{"compound": "Cr", "space_group": "No. 229", "system": "dilute limit of Ga doping", "method": "ML-r²SCAN", "solution energy E_sol (elemental solute reference) [eV]": -0.2}
{"compound": "monolayer ZrSe₃ on an Os(101̄0) electrode", "method": "ML-r²SCAN+rVV10", "Wad (unrelaxed) [J m-2]": 2.9}
{"compound": "SrRh2Ge4", "space_group": "Pm", "method": "ML-r²SCAN", "bulk modulus [GPa]": 100}
{"compound": "Y₄Si₂O₇S₃", "space_group": "No. 141", "system": "N_S, in the growth regime where the defect forms most readily", "method": "ML-r²SCAN with HSE06 band edges", "remark": "further charges may be stable", "ΔHf (EF = E_VBM + Eg/2) [eV]": 2.9}